Task: estimate the ML-r2SCAN+rVV10 result for UTl2Cd2Te6Au2 (space group P-3m1, trigonal).
Answer: estimated electronic band gap 0.2 eV

Q: What does ML-r2SCAN give for Co5Ge (space group Immm, orthorhombic)?
A: The estimated electronic band gap is 0.0 eV.

Q: What does ML-r2SCAN give for Ti4Sr3P3C4N5 (space group P4/nmm, tetragonal)?
A: The estimated electronic band gap is 0.0 eV.

Task: estimate the ML-r2SCAN+U+rVV10 result for MoMn2O7 (space group R-3, rhombohedral).
Answer: estimated electronic band gap 2.1 eV

Task: estimate the ML-r2SCAN+rVV10 result for AlSi2Sr (space group I4/mmm, tetragonal).
Answer: estimated electronic band gap 0.0 eV

Q: What does ML-r2SCAN+rVV10 give for GaTa3O9 (space group Pmma)?
A: The estimated electronic band gap is 2.7 eV.

Task: estimate the ML-r2SCAN result for Nb2Ti5 (space group C2/c, monoclinic).
Answer: estimated electronic band gap 0.0 eV

Q: What does ML-r2SCAN give for Rh7PtFe2Mn14 (space group I4/mmm, tetragonal)?
A: The estimated electronic band gap is 0.0 eV.